Predictions of a model fitted to DFT (not first-principles results)

Li2CaGeO4 (I-42m), nitrogen substitutional on oxygen (NO)
functional: ML-r²SCAN with HSE06 band edges
remark: further charges may be stable
(0/+1) level relative to the valence band maximum: 1.46 eV

a-Zr14.8Hf9.8Al6.1Ba5.4O63.8
functional: ML-r²SCAN with HSE06's shift
remark: a learned potential made the glass; this method failed a lab check
predicted Tauc band gap: 5.35 eV

Ir(111)–1L ZrSe3 interface
functional: ML-r²SCAN+rVV10
work of adhesion W_adh for rigid separation: 1.94 J/m^2

(100)-oriented GeSi2O6 surface (Pbcn), from the bulk band edges
functional: ML-r²SCAN
ionisation energy: 8.87 eV